Surrogate-model predictions

Formula  Functional  Remark  W_sep [J/m^2]
monoclinic Ni3Sn4(100)/cubic NaBr(100) stack  ML-predicted r²SCAN+rVV10  this method failed a lab check: work of separation  0.74
cubic Ir(110)/orthorhombic MgGeN2(010) stack  ML-predicted r²SCAN+rVV10  this method failed a lab check: work of separation  2.78
tetragonal Ta5Si3(110)/monoclinic TaSe3(001) stack  ML-predicted r²SCAN+rVV10  -  2.47
RuAl(110) on Nb2C(0001) (anti-CdI2 structure)  ML-predicted r²SCAN+rVV10  this method has passed no lab check, and failed one on pairs that react  5.04
cubic SrTl(100)/cubic SrPd2(110) stack  ML-predicted r²SCAN+rVV10  -  2.24
face-centered cubic Rh(110)/ζ-Fe2N-type W2C(010) stack  ML-predicted r²SCAN+rVV10  -  5.16
3C-Ag(100)/cubic TmAu(110) stack  ML-predicted r²SCAN+rVV10  -  2.28
P63/mcm Zr5Si3(10-10) on Pnma SrTa2O6(001)  ML-predicted r²SCAN+rVV10  this method failed a lab check: work of separation  2
Ti(0001) on Li2O(110) (antifluorite structure)  ML-predicted r²SCAN+rVV10  this method failed a lab check: a work of adhesion's change between two substrates  2.2
monoclinic MoO2(10-1)/CsCl-type YAg(110) stack  ML-predicted r²SCAN+rVV10  -  2.72
tetragonal BaAl2Te4(100)/tetragonal CuInSe2(101) stack  ML-predicted r²SCAN+rVV10  -  0.23
cubic RbF(100)/cubic SnTe(100) stack  ML-predicted r²SCAN+rVV10  -  0.25